Formula	Space group	Case	Functional	Remark	Result
O7 Pd1 Sn1 Tb2(101) surface	P42/m, #84	from the bulk band edges	ML-r2SCAN+rVV10	4f levels left out	ionization energy 6.24 eV
VRhO3	P21/m	-	ML-HSE06 hybrid DFT	-	estimated band gap 2.24 eV